Si₁₁H₁₁BF₂Te₃S (P-1) was studied in ML-HSE06, where its estimated energy band gap equals 2.56 eV.
Within ML-HSE06, a Cuᵢ center in RbGaCr₂O₈ (C2/m) (remark: further charges may be stable) is found to have a (−/0) defect level above the top of the valence band of 3.91 eV.